Task: estimate the ML-r2SCAN+rVV10 result for non-crystalline Ag–W–Te (17 at.% Ag, 9 at.% W and 74 at.% Te) (remark: a learned potential made the glass).
Answer: density 6.7 g/cm3